Calculated results with some random noise added

formula; space group; system; theory; result
monoclinic HfO2; -; Y on Hf's site next to interstitial Cu; approximate HSE06; binding energy of the pair in charge state -2 0.02 eV
3C-SiC; -; mobile interstitial N carrying total charge 0, unpaired electrons: 1; approximate r2SCAN; long-range migration barrier (in all three dimensions) 2.1 eV
cubic Y2O3; Ia-3; Si at a site normally held by Y paired with interstitial H at nearest-neighbour distance; approximate HSE06; binding energy (positive if they attract) (between neutral defects) 3.56 eV
InP; -; Au in interstitial configuration in the +1 charge state, zinc-blende; approximate r2SCAN; migration barrier (in all three dimensions) 0.58 eV